Values estimated by a neural network for materials that may not exist (not first-principles results)

MoNi₃/InP (100) contact | ML-r2SCAN with HSE06 band edges (remark: this method failed a lab check) | Schottky barrier to the conduction band 0.4 eV
niobium(V) oxybromide (NbOBr₃) (No. 19) | ML-HSE06 hybrid DFT | electronic part of the relative permittivity (εel) 4.3